Wherever a method is named below, the value is a machine-learned estimate of what it would give, not a calculation or measurement. Some random noise has been added.

At the ML-estimated HSE06 level, the binding energy (positive if they attract) (between neutral defects) for a complex of a Ti interstitial and a Li atom occupying a Hf lattice site in orthorhombic HfO2 (Pca21, no. 29) is 9.1 eV.
For an adsorbed Cl atom immediately neighbouring the Mn adatom in single-layer MoSe₂, ML-estimated HSE06 gives the binding energy (separated minus paired, all defects neutral) as 2.8 eV.
ML-estimated r2SCAN | the Be-on-Si substitution located at the SiGe(100)/Ga (α-gallium) boundary (remark: an idealized interface) | segregation energy per atom (most stable interface position minus a position inside the semiconductor) | -0.53 eV
Checked the ML-estimated HSE06 pairing energy for neutral defects (positive if bound) for a defect pair of a vacant O site and a Ta substitutional on Zn (Va(O)–Ta(Zn)) in monoclinic InGaZnO4 (P2/m, #10, an ordered alloy) and got about -0.4 eV.
